Rough figures, taken from calculations and perturbed at random

formula, symmetry, case, theory, result
4H-SiC, "P63mc, no. 186", complex of Ge incorporated on the Si sublattice and Mg incorporated on the Si sublattice (GeSi–MgSi), approximate HSE06, "E_bind (Ge_Si (q = 0) + Mg_Si (q = +1) -> (Ge_Si-Mg_Si) (q = +1), isolated defects minus complex) 0 eV"
diamond cubic Si, Fd-3m, S on Si's site next to a vacancy of Si, approximate HSE06, "E_bind (neutral defects, isolated defects minus complex) 3.08 eV"